Q: What does ML-DFT-HSE06 give for Li at the Mg position in Mg<sub>2</sub>BaP<sub>2</sub> in P-3m1 (remark: further charges may be stable)?
A: The transition level ε(0/-1) measured from the VBM is 0.13 eV.

Q: What does ML-DFT-r2SCAN give for an AuSn contact to ZnS (001)?
A: The interface energy is 0.74 J/m^2.

Task: estimate the ML-HSE06 with spin–orbit coupling result for In0.5Al0.1875Ga0.3125As/GaAs0.1875Sb0.8125 on InP(001) (remark: this method failed a lab check).
Answer: E<sub>c</sub>(second layer) - E<sub>c</sub>(first layer) 0.52 eV

Task: estimate the ML-DFT-r2SCAN result for CoW in Pnma.
Answer: electron-phonon resistivity at 300 K 39.4 uOhm cm